crystal  symmetry  theory  result
Al2 Br8 Pb1  C2/m  ML-r²SCAN+rVV10  effective hole mass 3.3 m_0
Ag1 Cl5 Rb1 Sc1  C2/c  ML-r²SCAN+rVV10  effective hole mass 3.5 m_0
Bi1 Te3 Y1  P2_1/m  ML-r²SCAN+rVV10  effective hole mass 0.77 m_0
SrTc2O8  P-3m1  ML-r²SCAN+rVV10  effective hole mass 5.5 m_0
calcium orthostannate (Ca2SnO4)  Pbca  ML-r²SCAN  effective hole mass 6.1 m_0
C2H6Ag2N12  C2/c  ML-r²SCAN+rVV10  effective hole mass 3.23 m_0
Cs2 F6 K1 Tl1  Immm  ML-r²SCAN+U  effective hole mass 4.2 m_0
Bi5 H2 I6 Ru1 Tl3  P-1  ML-r²SCAN+rVV10  effective hole mass 1.79 m_0
Fr1 Na3 O12 Pa4  Im-3  ML-r²SCAN  effective hole mass 1.50 m_0
Ag4 Ba1 Be1 Bi2 S7  Pmn2_1  ML-r²SCAN  effective hole mass 0.63 m_0
AgPSe3  C2/m  ML-r²SCAN+rVV10  effective hole mass 0.99 m_0
Ba1 Cs1 S4 Tc1  P2_1/m  ML-r²SCAN  effective hole mass 3.6 m_0
N5 Nb2 O2 Sc3  I4/mmm  ML-r²SCAN  effective hole mass 0.55 m_0
Hg1 O2 Tl2  Cmcm  ML-r²SCAN+rVV10  effective hole mass 0.92 m_0
B4 Mo3 O12 Y1  R32  ML-r²SCAN+U  effective hole mass 8.4 m_0
Ba1 Cr1 N3  C2/m  ML-r²SCAN  effective hole mass 2.63 m_0
Rb6U3Sn5Bi8S14O12  P1  ML-r²SCAN+rVV10  effective hole mass 11.3 m_0
Ga4 K12 O43 Pb4 U9  P6_3  ML-r²SCAN  effective hole mass 6.5 m_0
Al2 Ge3 N4  P1  ML-HSE06 with spin-orbit coupling where it matters, averaged at 300 K, over all directions  ⟨m_h*⟩ (HSE06) 0.55 m_0
Cs4RuO5  C2  ML-r²SCAN+rVV10, averaged at 300 K  direction-averaged hole mass 18.1 m_0
C3H8FNaO6S  P2_1/c  ML-r²SCAN+rVV10  effective hole mass 17.1 m_0
C7H7AgO3S  P2_1/c  ML-r²SCAN+rVV10  effective hole mass 4.6 m_0
As2 K1 O8 Ta1  C2/m  ML-r²SCAN  effective hole mass 4.6 m_0
C3H10Cd2N2Se2  Cmc2_1  ML-r²SCAN+rVV10  effective hole mass 2.34 m_0
La14 Mn1 Ru7 Sc8 Sr2 Te40  P31m  ML-r²SCAN+rVV10  effective hole mass 2.02 m_0
As1 F7 Sr1  P-1  ML-r²SCAN  effective hole mass 6.4 m_0
HgTeAl  C2/m  ML-r²SCAN+rVV10  effective hole mass 0.37 m_0
Ge2 O6 V1  C2/c  ML-r²SCAN+U  effective hole mass 8.1 m_0
FrSb(AsO4)2  C2/m  ML-r²SCAN  effective hole mass 3.7 m_0
Al1 Li2 Mg12 O16 Sc1  P4/mmm  ML-r²SCAN+rVV10  effective hole mass 1.93 m_0
Ra2Ca4Mg3WO12  Fm-3m  ML-r²SCAN  effective hole mass 2.34 m_0
BaCa2V2O8  P-1  ML-r²SCAN  effective hole mass 7.3 m_0